Machine-learning estimates, not calculations

Task: estimate the surrogate r2SCAN result for interstitial Sb in the -1 charge state in zinc-blende ZnS.
Answer: migration energy 0.75 eV

Task: estimate the surrogate HSE06 result for tungsten migration by the interstitial mechanism in GeO2 [P42/mnm] (rutile, charge +2).
Answer: migration barrier 2.08 eV